Machine-learning estimates, not calculations

ML-r2SCAN+rVV10 gives MgPd(100) [Pm-3m] on HfIr₃(100) [Pm-3m] a W_sep of 3.94 J/m2.

ML-r2SCAN+rVV10 predicts that Fm-3m ZrB12(100) on I4/mmm Ba4Sb2O(001) (remark: this method failed a lab check: work of separation) has a W_sep of 1.56 J/m2.